Surrogate-model predictions for real and hypothetical materials.

formula  symmetry  theory  result
C12H12CuNb2O8  P-1  ML-r2SCAN+rVV10 shifted to the HSE06 gap  double refraction at long wavelengths 0.190
CoCrO4  P21  ML-r2SCAN+U  mean-field critical temperature 115 K
ScZn2Cu5Ge2Te4S6  P-1  ML-r2SCAN shifted to the HSE06 gap  index of refraction for c-polarized light (589 nm) 3.50
Pd3TiAl4  Pm  ML-r2SCAN  predicted fundamental gap including spin–orbit effects 0.00 eV
AuPtAg2Cu2Al2  I4/m  ML-r2SCAN  elastic constant C13 125 GPa
CaBiGaO5  C2/c  ML-r2SCAN  vibrational frequency with the highest IR intensity 541 cm⁻¹
Sn8Ag8Zr7Hf  Pnma  ML-r2SCAN  Pugh ratio (K/G) 2.27
Rb2Hf9Mg4P13  Amm2  ML-r2SCAN  density ρ 6.39 g/cm3